ML-DFT (r2SCAN) predicts that Cd2 Ge1 Hf1 O6 [P2$_1$/c] has a bulk modulus of 202 GPa.
ML-DFT (r2SCAN) gives ordered LaIn$_{1.5}$Ga$_{0.5}$ [Pmm2] a shear modulus of 39 GPa.
ML-DFT (r2SCAN) predicts that Co3 Pd1 [P-6m2] has a plasma frequency of 6.5 eV.
ML-r2SCAN0 predicts that Sr7PdHf8F48 [Fm-3m] has a formation energy of -3.9 eV/atom.
ML-HSE06 on a learned potential's paths gives Li hopping between interstitial positions in lithium gallium telluride [I-42d] (ion charge: 1, path: the easiest) a migration barrier of 0.3 eV.
ML-hybrid DFT (HSE06) gives O8 Pb1 Se2 Tl2 [R-3m] an estimated band gap of 4.8 eV.
ML-r2SCAN+rVV10 with HSE06 band edges gives a trigonal MgCl$_2$(0001)/tetragonal InGaSb$_2$(112) [zincblende (110)] stack, coincidence cell 2 a valence offset (film less substrate) of -4.5 eV.
an ML model of the study of adsorption in HSE06 (starting from r2SCAN's structures) predicts that a Cu1 Ge1 Pd1 Rh1(110) slab [F-43m] has an adsorption energy of CO by HSE06 of -1.7 eV.
ML-DFT-PBEsol predicts that La5 Sb3 [P6$_3$/mcm] has a shear modulus of 29 GPa.
ML-r2SCAN+rVV10 gives Ca1 Nb1 Rb1 S4 [P2$_1$/m] an electron effective mass of 1.5 m_e.
ML-DFT (r2SCAN) gives N1 Ti3 [R-3m] an estimated band gap of 0.0 eV.
ML-r2SCAN+rVV10 predicts that TiN(001) on RuO2(100) (rutile structure) (remark: this method failed a lab check) has a work of separation of 2.7 J/m².
ML-r2SCAN with HSE06's shift gives a-Hf$_{0.72}$Al$_{0.19}$Ba$_{0.09}$O$_{1.815}$ (remark: a learned potential made the glass; this method failed a lab check) an estimated Tauc gap of 5.6 eV.
ML-DFT (r2SCAN) predicts that Hf1 O6 Y3 [P2$_1$/m] has a formation energy of -3.7 eV/atom.
ML-r2SCAN+rVV10 predicts that ordered K$_2$Si$_{0.875}$Ge$_{0.125}$Te$_4$As [I-42m] has a bulk modulus of 17 GPa.
ML-DFT-PBEsol gives Ru5 Zn1 Zr6 [Immm] an estimated band gap of 0.0 eV.
ML-r2SCAN+U gives B1 Cr2 O5 [C2/c] a formation energy of -2.3 eV/atom.
ML-DFT (r2SCAN) gives the (10-1) surface of Y3CeSe2 [C2/c] a work function of 2.9 eV.
ML-r2SCAN+rVV10 predicts that a Na2 Pb1 Pu1 S4(001) slab [P2/m] (from the bulk band edges) has an ionization potential of 3.9 eV.
ML-DFT (r2SCAN) gives Cu16 In1 Mg3 Si6 Zn2 [P31m] a shear modulus of 53 GPa.
ML-r2SCAN+rVV10 predicts that Cl12 Pb1 Sn5 [C2/m] has an estimated band gap of 2.8 eV.
ML-r2SCAN+rVV10 predicts that an In31 Pt16 Se32 Tc1(010) slab [P1] has a surface energy of 0.8 J/m2.
an ML model of a learned potential predicts that amorphous Si80Al10Y10 oxide has a density of 2.5 g/cm³.
ML-r2SCAN+rVV10 with HSE06 band edges predicts that P21/c As2S3(010) on Fm-3m RbCl(110) has a valence offset (film less substrate) of 1.1 eV.